Estimates, from a fitted model

ML-estimated thermal conductivity [W/m·K]:
Co$_{4}$COF$_{6}$ 2.29
MgCdSn$_{2}$As$_{4}$ 3.59
Cs$_{3}$Zn$_{3}$GaSi$_{3}$As$_{8}$ 1.16
ZrFeAs 5.9
TiGa$_{2}$O$_{5}$ 4.86
YMg$_{2}$Sb$_{2}$ 3.83
TlSbO2 [R-3m] 1.96
HfMg$_{2}$Sn$_{2}$ 11.8
YPdSn 15.6
CsIn(SnTe$_{3}$)$_{2}$ 0.438
W$_{5}$P$_{0.3}$B$_{2.7}$ 24.1
Zn$_{3}$PdF$_{10}$ 2.16
RbTl$_{2}$I$_{3}$ 0.313
CsCuSbSe$_{3}$ 0.52
IrI3 (iridium(III) iodide) 2.01
VTe$_{3}$Ge 1.47
Eu12Cd17S29 [F-43m] 1.93
Cs$_{2}$Ca(CO$_{3}$)$_{2}$ 1.41
CeSbSc0.94B0.06 [I4/mmm] 1.88
Ga$_{0.71}$Sb$_{0.29}$Pd 17.4
ZrScAs 14.3
MgGeAs$_{2}$ 8.4
CeFe4Bi12 1.27
TiInNi 5.5
Eu3AlSb3 [P21/c] 1.28
Cs$_{2}$CoTe$_{2}$ 0.73
BeAs [Pbca] 12.2
NiBiWO 9.0
KFe3Te3 1.35
Ba$_{0.2}$Pb$_{0.8}$S 0.69
Sr$_{2}$ZnHgPdO$_{6}$ 1.28
KBiTe$_{2}$ [Fm$\bar{3}$m] 0.74